Machine-learning estimates, not calculations

Within estimated HSE06 hybrid DFT, the Cl-Cu pair (Cl_O–Cu_Al) in α-aluminum(III) oxide (remark: shallow levels aren't counted) is found to have a transition level above valence band (+1/0) of 1.32 eV. Within ML-predicted HSE06 hybrid DFT, the Al-K pair (Al_Hf–K_i) in HfO2 (hafnium(IV) oxide) (Pca2_1) (remark: shallow levels aren't counted) is found to have a transition level below conduction band (0/-2) of 0.16 eV. Within ML-HSE06 hybrid DFT, the Be-Te pair (Be_Zn–Te_O) in wurtzite zinc monoxide (P6_3mc) is found to have a binding energy (positive if they attract) (Fermi level at the conduction band's bottom) of 0.68 eV. Within ML-estimated HSE06 hybrid DFT, Al on a lattice site next to the vanadium interstitial in elemental silicon-I (remark: shallow levels aren't counted) is found to have a transition level above valence band (+2/+1) of 0.02 eV. Diffusion of the Nb_Mg-V_Mg complex in rock-salt magnesium monoxide (q=0) was studied in ML-estimated HSE06 hybrid DFT, where its migration barrier equals 3.22 eV. Within ML-HSE06 hybrid DFT, the Ge-Mn pair (Ge_C–Mn_i) in cubic diamond (carbon) (remark: shallow levels aren't counted) is found to have a transition level above valence band (+2/+1) of 1.72 eV. Within ML-HSE06 hybrid DFT, the Al-Co pair (Al_Sn–Co_i) in rutile tin(IV) oxide (remark: shallow levels aren't counted) is found to have a transition level below conduction band (+1/0) of 0.14 eV. Nb on Hf's site next to interstitial H in HfSiO4 (I41/amd) was studied in surrogate HSE06 hybrid DFT (remark: shallow levels aren't counted), where its transition level below conduction band (-1/-2) equals 1.52 eV. Within ML-estimated r2SCAN meta-GGA, As hopping between interstitial positions in zinc-blende ZnSe (q=-1) is found to have a migration barrier of 0.72 eV. Within ML-predicted HSE06 hybrid DFT, the Ba-C pair (Ba_Si–C_N) in beta-trisilicon tetranitride (P6_3/m) is found to have a binding energy (positive if they attract) (between neutral defects) of 1.78 eV. Within ML-predicted HSE06 hybrid DFT, a vacancy of N next to interstitial C in wurtzite AlN (P63mc) is found to have a binding energy (positive if they attract) (v_N(+1) + C_i(0) → v_N–C_i(+1)) of 2.42 eV. The C-Cd pair (C_O–Cd_Ga) in monoclinic gallium sesquioxide was studied in surrogate HSE06 hybrid DFT (remark: shallow levels aren't counted), where its transition level above valence band (-1/-2) equals 4.1 eV. Interstitial Co next to interstitial O in 4H-SiC (P63mc) was studied in ML-estimated HSE06 hybrid DFT, where its binding energy (positive if they attract) (between neutral defects) equals 1.35 eV. Within estimated r2SCAN meta-GGA, Be hopping between interstitial positions in ordered zinc-blende Si0.5Ge0.5 (q=0) is found to have a migration barrier of 0.68 eV. The In-Re pair (In_Hf–Re_Zr) in ordered Hf0.5Zr0.5O2 (Pc) (compositionally ordered alloy) was studied in ML-estimated HSE06 hybrid DFT (remark: shallow levels aren't counted), where its transition level above valence band (+2/+1) equals 2.62 eV. Within ML-predicted r2SCAN meta-GGA, diffusion of the Ca_Zr-V_Zr complex in monoclinic zirconium(IV) oxide (q=-6) is found to have a migration barrier of 2.52 eV.